LuPoF [R-3m] was studied in ML-DFT-HSE06, where its ion-clamped dielectric constant equals 7.10.
Y4MnOTe6 [P63mc] was studied in ML-r²SCAN and PBEsol+U, where its ion-clamped dielectric constant equals 11.1.
Within ML-DFT-HSE06, Sn3Ga3AsSi2O14 [P321] is found to have an ion-clamped dielectric constant of 3.52.
K2CeZr4S2N6 [Amm2] was studied in ML-DFT-r2SCAN, where its ion-clamped dielectric constant equals 7.17.
MgTeO4 [P2/c] was studied in ML-DFT-HSE06, where its ion-clamped dielectric constant equals 3.46.
RbIn2NpCl6 [R3] was studied in ML-r²SCAN and r²SCAN+rVV10, where its ion-clamped dielectric constant equals 3.30.
LiIn3P2Te2 [P-4m2] was studied in ML-r²SCAN and r²SCAN+rVV10, where its ion-clamped dielectric constant equals 8.2.
Cs2RbNiF6 [I4/mmm] was studied in ML-r²SCAN+U and HSE06, where its ion-clamped dielectric constant equals 2.32.